Estimated by a model fitted to DFT

C in Fd3̄m, Ag_{C}-Sn_{C} associate by ML-estimated HSE06 -> E_b (positive = bound) for Fermi level at the valence band maximum 3.51 eV
4H-SiC, P_{C}-V_{C} associate by surrogate HSE06 -> E_b (positive = bound) for Fermi level at the conduction band minimum 1.9 eV
cassiterite (SnO₂), Be_{Sn}-F_{O} associate by ML-HSE06 -> E_b (positive = bound) for neutral defects 2.98 eV
wurtzite GaN in P6₃mc, As_{N}-Lu_{Ga} associate by ML-predicted HSE06 -> E_b (positive = bound) for As_{N}× + Lu_{Ga}× -> (As_{N}-Lu_{Ga})× -0.36 eV
2H-AlN, As_{N}-Sn_{Al} associate by ML-estimated HSE06 -> E_b (positive = bound) for neutral defects 0.58 eV
tungstenite (WS₂) in P6₃/mmc, Liᵢ-Liᵢ associate by ML-estimated HSE06 -> E_b (positive = bound) for Fermi level in the middle of the gap -1.93 eV
baddeleyite-type HfO₂, B_{Hf}-Zr_{Hf} associate by ML-estimated HSE06 -> E_b (positive = bound) for B_{Hf}• + Zr_{Hf}× -> (B_{Hf}-Zr_{Hf})• 0.08 eV
B3 AlAs, Nb_{Al}-V_{Al} associate by ML-estimated HSE06 -> E_b (positive = bound) for Nb_{Al}• + V_{Al}′ -> (Nb_{Al}-V_{Al})× 1.27 eV
low quartz (SiO₂), Naᵢ-Naᵢ associate by ML-estimated HSE06 -> E_b (positive = bound) for Naᵢ• + Naᵢ• -> (Naᵢ-Naᵢ)•• -1.08 eV
diamond-cubic Ge in Fd3̄m, Be_{Ge}-V_{Ge} associate by estimated HSE06 -> E_b (positive = bound) for neutral defects 0.85 eV
diamond cubic Si in Fd3̄m, Ge_{Si}-Beᵢ associate by ML-estimated HSE06 -> E_b (positive = bound) for Ge_{Si}× + Beᵢ•• -> (Ge_{Si}-Beᵢ)•• -0.04 eV
hafnium zirconium oxide HfZrO₄ in Pc, Ga_{Zr}-La_{Hf} associate, ordered alloy by surrogate HSE06 -> E_b (positive = bound) for Ga_{Zr}′′′ + La_{Hf}′ -> (Ga_{Zr}-La_{Hf})′′′′ -0.14 eV
2H-WSe₂, W-site Sc next to an interstitial vanadium atom by surrogate HSE06 -> E_b (positive = bound) for Sc_{W}′ + vanadiumᵢ•• -> (Sc_{W}-vanadiumᵢ)• 1.34 eV
cubic Y2O3 in Ia-3, Hf on Y's site next to In on Y's site by ML-estimated HSE06 -> E_b (positive = bound) for Hf_{Y}× + In_{Y}′ -> (Hf_{Y}-In_{Y})′ 0.59 eV
rocksalt MgO, Ga_{Mg}-Liᵢ associate by estimated HSE06 -> E_b (positive = bound) for Ga_{Mg}• + Liᵢ• -> (Ga_{Mg}-Liᵢ)•• -0.35 eV
zincblende GaAs in F4̄3m, As_{Ga}-La_{Ga} associate by estimated HSE06 -> E_b (positive = bound) for As_{Ga}•• + La_{Ga}× -> (As_{Ga}-La_{Ga})•• 0.2 eV
HfSiO₄ in I4₁/amd, Be_{Hf}-W_{Hf} associate by ML-predicted HSE06 -> E_b (positive = bound) for Be_{Hf}′′ + W_{Hf}′′′′ -> (Be_{Hf}-W_{Hf})′′′′′′ -1.75 eV
cubic In₂O₃, Cl_{O}-Ge_{In} associate by ML-estimated HSE06 -> E_b (positive = bound) for neutral defects -0.34 eV
2H-MoS₂ in P6₃/mmc, Ba_{Mo}-W_{Mo} associate by ML-HSE06 -> E_b (positive = bound) for Ba_{Mo}× + W_{Mo}× -> (Ba_{Mo}-W_{Mo})× 0.15 eV
tetragonal SrTiO3 in I4/mcm, B on Ti's site next to Ba on Sr's site by surrogate HSE06 -> E_b (positive = bound) for Fermi level at the host's own trapped hole's level 0.16 eV
zincblende SiGe, Sb_{Si}-Fᵢ associate, ordered alloy by ML-predicted HSE06 -> E_b (positive = bound) for Fermi level at the conduction band minimum 0.41 eV
indium gallium zinc oxide InGaZnO₄ in P2/m, Ca_{Ga}-Ga_{O} associate, ordered alloy by estimated HSE06 -> E_b (positive = bound) for Fermi level at the conduction band minimum -0.22 eV
alpha-SnO in P4/nmm, Ag on Sn's site next to C on Sn's site by ML-HSE06 -> E_b (positive = bound) for neutral defects 0.69 eV
monoclinic Ga₂O₃, Nb_{Ga}-S_{O} associate by estimated HSE06 -> E_b (positive = bound) for Nb_{Ga}× + S_{O}× -> (Nb_{Ga}-S_{O})× -0.06 eV